Estimated by a model fitted to DFT

We ran ML-HSE on a defect pair of a beryllium dopant on a silicon site and a titanium dopant on a carbon site (Be<sub>Si</sub>–Ti<sub>C</sub>) in 4H-SiC (remark: shallow levels aren't counted) and found that its transition level above valence band (+2/+1) is 0.29 eV.
We ran ML-predicted HSE on a defect pair of a beryllium dopant on a hafnium site and a scandium dopant on a hafnium site (Be<sub>Hf</sub>–Sc<sub>Hf</sub>) in hafnon (HfSiO<sub>4</sub>) (remark: shallow levels aren't counted) and found that its transition level above valence band (+1/0) is 0.49 eV.
When a defect pair of an aluminum dopant on a silicon site and a gallium dopant on a nitrogen site (Al<sub>Si</sub>–Ga<sub>N</sub>) in β-Si<sub>3</sub>N<sub>4</sub> is calculated with ML-HSE (remark: shallow levels aren't counted), the transition level above valence band (0/-1) is 2.88 eV.
We ran ML-predicted HSE on Ba on Zr's site next to Y on Hf's site in HfZrO4 (Pc) (an ordered alloy) (remark: shallow levels aren't counted) and found that its transition level above valence band (+1/0) is 0.68 eV.
We ran ML-HSE on a defect pair of a tellurium dopant on an oxygen site and a titanium dopant on an indium site (Te<sub>O</sub>–Ti<sub>In</sub>) in c-In<sub>2</sub>O<sub>3</sub> (remark: shallow levels aren't counted) and found that its transition level above valence band (+7/+5) is 0.42 eV.
We ran ML-estimated HSE on F on O's site next to Mn on Al's site in α-Al2O3 (R-3c) (remark: shallow levels aren't counted) and found that its transition level above valence band (+2/+1) is 1.68 eV.
When Ta on Al's site next to a vacancy of As in zinc-blende AlAs (F-43m) is calculated with ML-HSE (remark: shallow levels aren't counted), the transition level above valence band (+3/+2) is 0.24 eV.
We ran ML-predicted HSE on a defect pair of a fluorine interstitial and a fluorine interstitial (F<sub>i</sub>–F<sub>i</sub>) in sphalerite ZnTe (remark: shallow levels aren't counted) and found that its transition level above valence band (0/-2) is 0.68 eV.
When K on Mg's site next to N on O's site in MgO (Fm-3m) is calculated with ML-HSE (remark: shallow levels aren't counted), the transition level above valence band (0/-1) is 2.13 eV.
We ran estimated HSE on a defect pair of an iron dopant on a molybdenum site and a tin dopant on a molybdenum site (Fe<sub>Mo</sub>–Sn<sub>Mo</sub>) in 2H-MoS<sub>2</sub> (remark: shallow levels aren't counted) and found that its transition level above valence band (0/-1) is 0.21 eV.
When a defect pair of a tungsten dopant on an indium site and an iron interstitial (W<sub>In</sub>–Fe<sub>i</sub>) in ZnGaInO<sub>4</sub> (P2/m) (an ordered alloy) is calculated with ML-estimated HSE (remark: shallow levels aren't counted), the transition level above valence band (+3/+2) is 2.23 eV.
We ran ML-estimated HSE on a defect pair of a lanthanum dopant on a titanium site and a sodium interstitial (La<sub>Ti</sub>–Na<sub>i</sub>) in rutile TiO<sub>2</sub> (P4<sub>2</sub>/mnm) (remark: shallow levels aren't counted) and found that its transition level above valence band (+2/+1) is 0.37 eV.
When a defect pair of a missing oxygen atom and a beryllium interstitial (v<sub>O</sub>–Be<sub>i</sub>) in monoclinic HfO<sub>2</sub> (P2<sub>1</sub>/c) is calculated with ML-estimated HSE (remark: shallow levels aren't counted), the transition level above valence band (+2/0) is 4.48 eV.
When a defect pair of a carbon dopant on a lanthanum site and a copper interstitial (C<sub>La</sub>–Cu<sub>i</sub>) in hexagonal La<sub>2</sub>O<sub>3</sub> (P-3m1) is calculated with ML-estimated HSE (remark: shallow levels aren't counted), the transition level above valence band (-2/-3) is 4.13 eV.
We ran ML-predicted HSE on a defect pair of a magnesium dopant on a germanium site and an yttrium dopant on a germanium site (Mg<sub>Ge</sub>–Y<sub>Ge</sub>) in quartz-type GeO<sub>2</sub> (remark: shallow levels aren't counted) and found that its transition level above valence band (-1/-2) is 3.83 eV.
When P on O's site next to interstitial Cr in Si2N2O (Cmc21) is calculated with estimated HSE (remark: shallow levels aren't counted), the transition level above valence band (+1/0) is 2.59 eV.